Estimates from a network trained on simulations for possibly hypothetical materials (not simulated directly).

| Compound | Symmetry | System | Method | Migration barrier E_m [eV] |
|---|---|---|---|---|
| trigonal BaNb2O6 (barium metaniobate) | P-31m, no. 162 | Nb vacancy (Vac_{Nb}) diffusion, ion charge: 2, path: the easiest | ML-r2SCAN on a learned potential's paths | 2.2 |
| orthorhombic Ge1 Se4 Sr3 | Pmm2, no. 25 | Sr vacancy (Vac_{Sr}) diffusion, ion charge: 2, path: the easiest | ML-r2SCAN+rVV10 on a learned potential's paths | 1.3 |
| cubic ZnAl2O4 (zinc aluminate) | Fd-3m, no. 227 | O vacancy (Vac_{O}) diffusion, ion charge: -2, path: the easiest | ML-HSE06 on a learned potential's paths | 1.4 |
| zinc-blende aluminum nitride | - | N vacancy (Vac_{N}) diffusion, ion charge: -3, path: the easiest | ML-HSE06 on a learned potential's paths | 3.1 |
| NiF2 | I41/amd | F migration by the vacancy mechanism, charge: -1, path: the easiest | ML-HSE06 on a learned potential's paths | 0.6 |
| Cs2Pb2Te3 | I213 | Pb migration by the vacancy mechanism, path: the easiest | ML-r2SCAN+rVV10 on a learned potential's paths | 0.8 |
| hexagonal Ni3 Zr1 | P6_3/mmc, no. 194 | Ni vacancy (Vac_{Ni}) diffusion, path: the easiest | ML-r2SCAN on a learned potential's paths | 1.6 |
| Zn | I41/amd | Zn migration by the vacancy mechanism, path: the easiest | ML-r2SCAN on a learned potential's paths | 0.2 |
| orthorhombic Cd1 O10 V2 Zn2 | Fdd2, no. 43 | Cd vacancy (Va_{Cd}) diffusion, ion charge: 2, path: the easiest | ML-r2SCAN+U on a learned potential's paths | 1.8 |
| BeSe | F-43m | Be migration by the vacancy mechanism, charge: 2, path: the easiest | ML-r2SCAN on a learned potential's paths | 1.7 |
| orthorhombic Cu2O3 (copper(III) oxide) | Fdd2, no. 43 | Cu vacancy (Vac_{Cu}) diffusion, ion charge: 2, path: the easiest | ML-r2SCAN on a learned potential's paths | 1.4 |
| tetragonal I2 La1 O2 U1 | P4mm, no. 99 | migration of the La interstitial, ion charge: 2, path: the easiest | ML-r2SCAN+rVV10 on a learned potential's paths | 1.6 |